Surrogate-model predictions

formula  symmetry  case  theory  result
monoclinic HfO2  -  extra N atom between lattice sites paired with a single F interstitial at nearest-neighbour distance  ML-estimated HSE06  E_B (neutral) 2.26 eV
4H-SiC  P63mc  I in place of one Si atom beside B at a C site  ML-estimated HSE06  binding energy (positive if they attract) (Fermi level at mid-gap) 1.99 eV
theta-Al2O3  -  one Ni atom in an interstitial position directly beside a single S atom replacing O  ML-HSE06  binding energy (attraction positive) for S_O(+1) + Ni_i(+2) → S_O–Ni_i(+3) -0.29 eV